Q: What does ML-HSE06 give for vanadium on the bismuth site in InBiSr2S5 (No. 36) (remark: further charges may be stable)?
A: The trap level Et − Ev (0/−) is 1.49 eV.

Task: estimate the ML-r2SCAN result for KAuUSe3 (P21).
Answer: ε∞ (r2SCAN) 7.34